Properties predicted by machine learning for materials that may not exist

When K3LiZn2F9 (P-3m1, No. 164) is calculated with ML-DFT-r2SCAN, the formation energy is -2.75 eV/atom.

We ran ML-DFT-r2SCAN on Y3MnCo8 (R3m, No. 160) and found that its ħω_p is 2.88 eV.

We ran ML-DFT-HSE06 on rock-salt-derived Mg2NbN3 (C2/m, No. 12) and found that its ε∞ is 7.49.

We ran ML-DFT-r2SCAN on MnIn4Mo7C4 (P21/m) and found that its formation energy is -0.07 eV/atom.

When Ba2RaCaSe4 (P2/m) is calculated with ML-r²SCAN and r²SCAN+rVV10, the static dielectric constant is 13.0.

We ran ML-DD-RSH-CAM on aluminum substituting for silicon (AlSi) in Zn2Si2SbAs3 (C2, No. 5) (remark: further charges may be stable) and found that its ε(0/-) − Ev is 0.00 eV.

When nitrogen substituting for oxygen (NO) in strontium metasilicate (R-3m, No. 166) is calculated with ML-DFT-HSE06 (remark: further charges may be stable), the ε(0/-) − Ev is 1.88 eV.

We ran ML-HSE06 on a learned potential's paths on Ba migration by the vacancy mechanism in BaHo2NiO5 (Immm) (charge: 2, path: the easiest) and found that its diffusion barrier is 2.37 eV.